Estimated by a model fitted to DFT

ML-HSE06 hybrid DFT run on monoclinic HfO2 (P21/c), Nb on Hf's site next to interstitial Cu (remark: shallow levels aren't counted) finished: transition level above valence band (+3/+2) = 2.08 eV
ML-estimated HSE06 hybrid DFT run on rhombohedral LaAlO3 (R-3c), nitrogen-barium pair (N_i–Ba_Al) (remark: shallow levels aren't counted) finished: transition level above valence band (0/-1) = 2.69 eV
ML-predicted HSE06 hybrid DFT run on α-Al2O3 (R-3c), Sc on Al's site next to interstitial vanadium (V, which isn't a vacancy) finished: binding energy (positive if they attract) (Sc_Al(0) + vanadium_i(0) → Sc_Al–vanadium_i(0)) = 0.82 eV
estimated HSE06 hybrid DFT run on HfZrO4 (Pc), Ga on Zr's site next to Ta on Hf's site, an ordered alloy (remark: shallow levels aren't counted) finished: transition level above valence band (-1/-2) = 5.14 eV
surrogate HSE06 hybrid DFT run on gallium nitride (GaN), fluorine-carbon pair (F_i–C_N) finished: binding energy (positive if they attract) (C_N(0) + F_i(0) → C_N–F_i(0)) = 1.78 eV
estimated HSE06 hybrid DFT run on 4H-SiC, beryllium-sulfur pair (Be_i–S_C) finished: binding energy (positive if they attract) (between neutral defects) = 0.77 eV
surrogate r2SCAN meta-GGA run on ZnTe (F-43m), S migration by the vacancy mechanism, zinc-blende, on Te's site, paired with a vacancy of Te, charge -2 finished: migration barrier = 2.19 eV
ML-predicted HSE06 hybrid DFT run on zirconium oxide (ZrO2) (P42/nmc), interstitial lutetium diffusion, tetragonal, charge state +3 finished: migration barrier = 2.5 eV
ML-estimated HSE06 hybrid DFT run on magnesium oxide (MgO), iron-gallium pair (Fe_i–Ga_Mg) (remark: shallow levels aren't counted) finished: transition level below conduction band (+4/+3) = 5.63 eV
ML-estimated HSE06 hybrid DFT run on HfSiO4 (I41/amd), As on Hf's site next to Ta on Hf's site (remark: shallow levels aren't counted) finished: transition level above valence band (-2/-3) = 5.76 eV
ML-HSE06 hybrid DFT run on alpha-quartz SiO2 (P3221), nitrogen-gallium pair (N_i–Ga_Si) finished: binding energy (positive if they attract) (between neutral defects) = 3.05 eV
ML-estimated HSE06 hybrid DFT run on alpha-quartz GeO2 (P3121), copper-carbon pair (Cu_i–C_i) finished: binding energy (positive if they attract) (between neutral defects) = 2.25 eV
estimated HSE06 hybrid DFT run on Si, sodium-silver pair (Na_i–Ag_Si) (remark: shallow levels aren't counted) finished: transition level above valence band (+1/0) = 0.37 eV
ML-estimated HSE06 hybrid DFT run on bixbyite In2O3 (Ia-3), potassium-fluorine pair (K_i–F_O) finished: binding energy (positive if they attract) (Fermi level at the conduction band's bottom) = -0.3 eV
surrogate HSE06 hybrid DFT run on zinc oxide (ZnO), yttrium-strontium pair (YZn–SrZn) finished: binding energy (positive if they attract) (Sr_Zn(0) + Y_Zn(+1) → Sr_Zn–Y_Zn(+1)) = -0.01 eV
ML-r2SCAN meta-GGA run on BN (F-43m), interstitial bromine diffusion, zinc-blende, charge state -1 finished: migration barrier = 2.64 eV
ML-HSE06 hybrid DFT run on beta-Si3N4 (P63/m), chromium-germanium pair (Cr_i–Ge_Si) finished: binding energy (positive if they attract) (Ge_Si(0) + Cr_i(-1) → Ge_Si–Cr_i(-1)) = 1.61 eV
ML-predicted HSE06 hybrid DFT run on CuAu-I ordered InGaAs2 (P-4m2), Re on Ga's site next to interstitial Fe, an ordered alloy finished: binding energy (positive if they attract) (Fermi level at mid-gap) = 0.24 eV
estimated HSE06 hybrid DFT run on zircon-type ZrSiO4, copper-carbon pair (CuSi–CO) finished: binding energy (positive if they attract) (C_O(0) + Cu_Si(-2) → C_O–Cu_Si(-2)) = 1.72 eV
estimated HSE06 hybrid DFT run on zinc-blende ZnS (F-43m), Cd on Zn's site next to Re on Zn's site finished: binding energy (positive if they attract) (between neutral defects) = 0.18 eV